Estimated by a model fitted to DFT

ML-r2SCAN+rVV10 gives cubic ZrO2(111) grown on ZnF2(100) an ideal work of separation (W_sep) of 1.65 J/m2.

ML-r2SCAN+rVV10 gives Pt-terminated PtCoO2(0001) covered by In(101) (remark: this method has passed no lab check, and failed one on pairs that react) a separation work of 4.08 J/m2.

ML-r2SCAN+rVV10 gives BaAu2P4(001) grown on CdZnTe2(112) [zincblende (110)] an ideal work of separation (W_sep) of 0.64 J/m2.

ML-r2SCAN+rVV10 gives Pd3S(111) grown on Pt(111) an ideal work of separation (W_sep) of 3.08 J/m2.

ML-r2SCAN+rVV10 gives YNi2(110) grown on AgAlTe2(110) (remark: this method failed a lab check: work of separation) an ideal work of separation (W_sep) of 2.23 J/m2.

ML-r2SCAN+rVV10 predicts that Nb6C5(110) grown on Co2MnSn(111) has an ideal work of separation (W_sep) of 4.44 J/m2.

ML-r2SCAN+rVV10 gives ZrGeO4(112) grown on cubic ZrO2(111) an ideal work of separation (W_sep) of 2.89 J/m2.

ML-r2SCAN+rVV10 predicts that LaPb3(100) grown on Ca3PN(110) (remark: this method failed a lab check: work of separation) has an ideal work of separation (W_sep) of 0.77 J/m2.

ML-r2SCAN+rVV10 gives TiGa3(112) grown on HfGeTe4(010) (remark: this method failed a lab check: work of separation) an ideal work of separation (W_sep) of 0.57 J/m2.

ML-r2SCAN+rVV10 gives Fm-3m Pt(111) on I4/mmm OsAl2(001) (remark: this method failed a lab check: work of separation) an ideal work of separation (W_sep) of 4.67 J/m2.

ML-r2SCAN+rVV10 predicts that CuSe2(010) grown on IrO2(100) has an ideal work of separation (W_sep) of 1.16 J/m2.

ML-r2SCAN+rVV10 gives Pm-3m SrTiO3(100) on P42/mnm MnO2(100) an ideal work of separation (W_sep) of 1.22 J/m2.

ML-r2SCAN+rVV10 gives MgAs4(101) grown on Si3Ge(110) [diamond structure (100)] an ideal work of separation (W_sep) of 1.36 J/m2.

ML-r2SCAN+rVV10 predicts that CuAu(110) grown on TiC(100) has an ideal work of separation (W_sep) of 2.27 J/m2.

ML-r2SCAN+rVV10 gives Ta5B6(010) grown on HfSe2(0001) (remark: this method failed a lab check: work of separation) an ideal work of separation (W_sep) of 0.64 J/m2.

ML-r2SCAN+rVV10 gives Co2FeAl(110) grown on Ti3AlN(110) an ideal work of separation (W_sep) of 4.59 J/m2.